Rough figures, taken from calculations and perturbed at random

Formula & Symmetry & System & Theory & Remark & Result \\
\hline
w-aluminum nitride & - & Sc(Al)-Ti(Al) associate & approximate hybrid DFT (HSE06) & - & acceptor ionization energy (0/−1) 4.79 eV \\
wurtzite gallium nitride & P63mc & vacancy-assisted diffusion of substitutional titanium on gallium sites, charge state -2 & approximate hybrid DFT (HSE06) & - & migration barrier in the (0 0 1) plane 2.22 eV \\
diamond-cubic Ge & Fd-3m & As on Ge's site next to S on Ge's site & approximate hybrid DFT (HSE06) & - & E_bind (Fermi energy at mid-gap, positive means attraction) 1.12 eV \\
rhombohedral LaAlO3 & R-3c & N on O's site next to a vacancy of La & approximate hybrid DFT (HSE06) & - & (−3/−4) thermodynamic transition level above the valence band edge 2.73 eV \\
rutile germanium dioxide & - & As(Ge)-V(Ge) associate & approximate hybrid DFT (HSE06) & the host may rearrange around As_Ge–v_Ge(0); As_Ge–v_Ge can rearrange into a lower defect & (0/−2) thermodynamic transition level above the valence band edge 1.42 eV \\
bixbyite indium oxide & - & V(O)-H(i) associate & approximate hybrid DFT (HSE06) & - & E_bind (Fermi energy at mid-gap, positive means attraction) -0.94 eV \\
monoclinic HfO2 & P21/c & In on Hf's site next to Mg on Hf's site & approximate hybrid DFT (HSE06) & - & E_bind ((In(Hf)-Mg(Hf)) (q = -3) from In(Hf) (q = -1) + Mg(Hf) (q = -2), positive means attraction) -0.16 eV \\
sphalerite-type cadmium telluride & - & As(Te) & approximate hybrid DFT (HSE06) & the host may rearrange around As_Te(+1) & (+1/−1) thermodynamic transition level above the valence band edge -0.34 eV \\
beta-gallium oxide & - & Li(Ga)-N(O) associate & approximate hybrid DFT (HSE06) & - & E_bind ((Li(Ga)-N(O)) (q = +2) from Li(Ga) (q = 0) + N(O) (q = +2), positive means attraction) 2.85 eV \\
zinc blende Si0.5Ge0.5 & - & V(Ge)-O(i) associate, ordered alloy & approximate hybrid DFT (HSE06) & the host may rearrange around v_Ge–O_i(-1); v_Ge–O_i(-2) can rearrange into a lower defect; the host may rearrange around v_Ge–O_i(-2); v_Ge–O_i can rearrange into a lower defect & (−1/−2) thermodynamic transition level above the valence band edge 0.79 eV \\
baddeleyite (zirconia) & - & N(O)-Nb(Zr) associate & approximate hybrid DFT (HSE06) & - & (+3/0) thermodynamic transition level above the valence band edge 1.73 eV \\
Si2N2O (disilicon dinitride oxide) & Cmc21 & V(O)-V(O) associate & approximate hybrid DFT (HSE06) & - & (0/−1) thermodynamic transition level below the conduction band edge 1.98 eV \\
ordered Hf0.5Zr0.5O2 & Pc & N(O)-Y(Zr) associate, ordered alloy & approximate hybrid DFT (HSE06) & the host may rearrange around N_O–Y_Zr(+6); N_O–Y_Zr(+6) may not be converged; the host may rearrange around N_O(+5); N_O(+5) may not be converged; the host may rearrange around Y_Zr(+1) & E_bind ((N(O)-Y(Zr)) (q = +6) from N(O) (q = +5) + Y(Zr) (q = +1), positive means attraction) 1.61 eV \\
h-boron nitride & P63/mmc & N(B)-V(B) associate & approximate hybrid DFT (HSE06) & v_B can rearrange into a lower defect & E_bind ((N(B)-V(B)) (q = 0) from N(B) (q = +1) + V(B) (q = -1), positive means attraction) 2.63 eV \\
theta-alumina & C2/m & Mg(Al)-V(Al) associate & approximate hybrid DFT (HSE06) & Mg_Al–v_Al(+2) can rearrange into a lower defect; the host may rearrange around Mg_Al–v_Al(+2); Mg_Al–v_Al can rearrange into a lower defect; the host may rearrange around v_Al(+1) & E_bind ((Mg(Al)-V(Al)) (q = +2) from Mg(Al) (q = +1) + V(Al) (q = +1), positive means attraction) 0.78 eV \\
β-silicon nitride & P63/m & beryllium interstitial migration, charge state +2 & approximate DFT (r2SCAN) & - & migration barrier Em in the [0 0 1] direction 0.56 eV \\